Throughout this document, values are a machine-learned model's estimates of what the named functional would produce, not calculations or measurements. Some random noise has been added.

Modelling θ-Al2O3 with Mo at an interstitial site sitting right next to interstitial Ta with ML-predicted HSE06, one finds that the binding energy (separated minus paired, all defects neutral) is 1.7 eV.
ML-predicted HSE06 predicts the binding energy (cost of moving the two defects far apart, all species neutral) for a single Mn atom replacing W adjacent to the Fe_i defect in WS2 (P63/mmc) to be about 1.6 eV.
For SnO2 containing the Co interstitial and the Nb_Sn substitutional defect as nearest neighbours, ML-predicted HSE06 gives the neutral-pair binding energy (positive when the pair is more stable than its separate neutral parts) as about 0.27 eV.
The ML-predicted HSE06 data give the defect-pair binding energy for the nearest-neighbour configuration of interstitial F and the V_La defect in La2O3 (remark: all defects neutral) as 0.4 eV.
We report the ML-predicted HSE06 neutral complex binding energy for the first-neighbour pair formed by the S_i defect and one F atom in place of a host O atom in rock-salt MgO as 5.2 eV.
The binding energy obtained with ML-predicted HSE06 for the first-neighbour pair formed by an interstitial Pt atom and a single Zr interstitial in SiC (F-43m) (remark: all defects neutral) is 2.7 eV.
Using ML-predicted HSE06, we find that the pair binding strength (energy by which the neutral pair lies below its separate neutral constituents) for fluorite CaF2 with the Hf interstitial sitting right next to the Ga-on-Ca substitution is 2.1 eV.
For Cd at a site normally held by Al immediately neighbouring Ni occupying one Al site in α-Al2O3, the binding energy (separated minus paired, all defects neutral) at the ML-predicted HSE06 level of theory is about 0.66 eV.
This section concerns Sn substituting for Sc adjacent to a vacant O site in Sc2O3 (remark: all defects neutral), whose pairwise binding energy in ML-predicted HSE06 is 0.8 eV.
For an extra Zr atom between lattice sites and one Co atom in place of a host Ga atom in adjacent positions in the GaSb (F-43m) lattice (remark: all defects neutral), the ML-predicted HSE06 pair binding energy is 2.0 eV.
If ML-predicted HSE06 is used for 4H-SiC containing the Ru_Si substitutional defect and a single Si vacancy as nearest neighbours, the resulting pair binding energy (neutral charge states, negative if unbound) is 1.7 eV.
The ML-predicted HSE06 number for the binding energy of a defect pair in Si2N2O (Cmc21) with one Al atom in place of a host N atom next to interstitial Cu (remark: all defects neutral) is 3.74 eV.
In this work, the binding energy (energy released when two neutral defects form a neutral pair) for the 1NN complex of the O interstitial with the Li_Mo substitutional defect in MoS2 (P63/mmc) at the ML-predicted HSE06 level is 0.5 eV.
Within the ML-predicted HSE06 approximation, the binding energy (cost of moving the two defects far apart, all species neutral) for interstitial O paired with substitutional Se on the O site at nearest-neighbour distance in ZrSiO4 takes the value about 1.14 eV.
Result for the Co adatom directly beside the Sc adatom in monolayer WSe2, ML-predicted HSE06 level, neutral-pair binding energy: 1.9 eV.
Within ML-predicted HSE06, the binding energy (neutral pair relative to its separate neutral parts, positive if bound) for the defect formed when a vacant Ga site captures one B atom in an interstitial position in GaAs comes to 4.53 eV.
For a single Cr atom replacing Si and an interstitial vanadium atom in adjacent positions in the zircon, ZrSiO4 lattice, the neutral complex binding energy at the ML-predicted HSE06 level of theory is 5.02 eV.
